Estimates, from a fitted model

# ML-estimated high-frequency dielectric constant; ML-estimated mean atomic volume [Å³]; ML-estimated band gap [eV]; ML-estimated formation enthalpy [eV per atom]
BaCs2SnSe4 | 4.44 37.0 2.58 -1.4
Rb4Ca3Sn2B3As9 | 6.9 28.5 1.29 -0.53
Nb2Al2H2O9 | 3.91 10.11 4.14 -2.7
Hf2H2O5 | 3.94 9.81 5.36 -2.9
Sr4Hf3Se10 | 7.7 27.0 1.30 -1.9
NiSO3 | 3.56 11.12 3.79 -1.3
Ca1.96Sr0.04NI | 4.86 23.0 2.84 -1.4
Ca4Co4O13Tb2 | 4.98 11.50 1.48 -2.6